Source of all values: a machine-learned model estimating the named method's output, not calculations or measurements. Some random noise has been added.

At the ML-estimated DFT-HSE06 level, the binding energy (positive if they attract) (between neutral defects) for Mg on N's site next to Sr on N's site in Si2N2O (Cmc21) is about 1.2 eV.
In ML-estimated DFT-HSE06, the binding energy (positive if they attract) (between neutral defects) associated with the complex formed by Ru at the B position and Na in an interstitial position in cubic boron monoarsenide is about 0.3 eV.
The ML-estimated DFT-HSE06 value of the binding energy of the complex (neutral defects, > 0 is attractive) for interstitial Pt next to interstitial Pt in diamond-cubic Ge (Fd-3m) is 1.3 eV.
The relaxed adhesion energy (work per area to split the interface, minimized over which surface keeps the impurity) that ML-estimated r2SCAN+rVV10 assigns to an overlayer of Cr (110) on α-cristobalite-type SiO2 (111) with 0.11 ML of silicon at the buried interface (remark: this method failed a lab check: a work of adhesion's change between two substrates) is 1.11 J/m2.
The value we adopt for the ML-estimated DFT-r2SCAN interface segregation energy (referenced to the dopant inside the semiconductor, negative if the best interface site attracts it) of interstitial sodium at the interface between PdGe and Si (111) (remark: an idealized interface) is -0.63 eV.
For a Li–Ni defect pair (Liᵢ–Ni_Ge) in zincblende SiGe (long-range-ordered alloy), ML-estimated DFT-HSE06 gives the Eb for neutral pair from neutral constituents (isolated defects minus complex) as 1.52 eV.
For a vanadium interstitial adjacent to a tantalum interstitial in monoclinic ZnGaInO₄ (P2/m, ordered alloy), the ML-estimated DFT-HSE06 binding energy (positive if they attract) (between neutral defects) is 0.40 eV.
Q: What is the ML-estimated DFT-HSE06 interstitial trapping energy (energy before capture minus energy after, neutral charge states throughout) for an interstitial oxygen atom trapped by a vacant site bordered by two In in substitutional positions in diamond cubic Si (Fd-3m)? A: about 2.30 eV.
The ML-estimated r2SCAN+rVV10 data give the impurity-modified work of separation for Ir (111) on ZnTiO3 (0001) with an amount of carbon equivalent to 1/2 ML where the two meet (remark: this method failed a lab check: a work of adhesion's change between two substrates) as 1.1 J/m2.
